Q: What does ML-r2SCAN give for potassium chromate (K2CrO4) in P1?
A: The electron effective mass is 14.8 m_e.

Task: estimate the ML-r2SCAN result for ZrZnAlGe in Pmmm.
Answer: ρ(300 K) 12.6 micro-ohm cm

Q: What does ML-r²SCAN+rVV10 give for CdTe(110) on top of ScNiBi(110) (remark: this method failed a lab check)?
A: The ideal work of separation (W_sep) is 1.51 J/m2.

Task: estimate the ML-r2SCAN result for the (010) face of Mn3Zr in Cmcm.
Answer: vacuum work function 3.87 eV

Task: estimate the ML model of a dielectric-dependent hybrid + spin-orbit coupling result for CaSnO3/CaHf0.5Sn0.5O3 on SrSn0.5Ti0.5O3(001) (remark: this method failed a lab check).
Answer: VBM of the first layer relative to the second layer -0.12 eV

Task: estimate the ML-r²SCAN+U result for CoCrMoO4 in Imma.
Answer: bulk modulus B0 187 GPa

Task: estimate the ML-HSE06 + spin-orbit coupling result for the interface of AlP with In0.5Al0.3125Ga0.1875As0.8125P0.1875, strained to InP (001) (remark: this method failed a lab check).
Answer: VBM of the first layer relative to the second layer -0.39 eV

Task: estimate the ML-r2SCAN result for Zr2Pd3Pt3 in R32.
Answer: free-carrier plasma frequency 2.97 eV

Q: What does ML-r²SCAN+rVV10 with HSE06 band edges give for the interface between Ni(111) and rock salt-type LiCl(110)?
A: The Schottky barrier Φn is 3.70 eV.

Q: What does ML-r2SCAN give for Co3Rh4Pt in R-3m?
A: The ΔHf is 0.01 eV per atom.

Task: estimate the ML-RPBE result for the (0001) face of Al4Si2FN in R-3m.
Answer: E_ads(N) from RPBE -0.11 eV

Q: What does ML-r²SCANh give for ScSbS3 in Pnma?
A: The εs is 24.2.

Task: estimate the ML-r²SCAN+rVV10 result for TiGe2(010) on top of GaAs(111)B (remark: this method failed a lab check).
Answer: ideal work of separation (W_sep) 1.59 J/m2

Q: What does ML-r2SCAN give for (Dy,Sn)Ox-inserted amorphous SiO2/HfO2 (inserted cations: 75% Dy, 25% Sn) (remark: a learned potential made the glass; this method failed a lab check; the HfO2 is largely crystalline)?
A: The Vt shift is -0.311 V.

Q: What does ML-HSE06 on a learned potential's paths give for Ge vacancy hopping in GeSi2O2 in P1 (ion charge: 2, path: the easiest)?
A: The E_mig is 1.32 eV.

Task: estimate the ML-r²SCAN+rVV10 result for La2Sc2Ga2AsAu in Cmcm.
Answer: ΔHf -0.98 eV per atom